Surrogate-model predictions.

We ran ML-r²SCAN on Ba2Al7 [R3m, #160] and found that its predicted band gap is 0.00 eV.
We ran ML-r²SCAN+rVV10 on C10H8N4O14CrB2 [C2/c, #15] and found that its predicted band gap is 1.46 eV.